# Neural-network predictions for possibly hypothetical materials (not first-principles results)

an ML model of a dielectric-dependent hybrid + SOC run on β-Al1.5In0.25Ga0.25O3/β-(AlxGa1−x)2O3 (x = 0.625) heterojunction, pseudomorphic on β-Al0.25Ga1.75O3(001) (remark: this method failed a lab check) finished: conduction-band edge of β-Al1.25Ga0.75O3 above that of β-Al1.5In0.25Ga0.25O3 = 0.23 eV
ML-r2SCAN+rVV10 run on TlLiKAs3 (P21/m, monoclinic) finished: me* = 0.36 m0